Learned estimates of DFT results for real and hypothetical materials (not first-principles results).

ML-HSE06 with spin–orbit coupling run on Ga0.5In0.5P/InAs, (001) orientation, at the in-plane lattice constant of InP (remark: this method failed a lab check) finished: hole barrier from the first layer into the second = -0.40 eV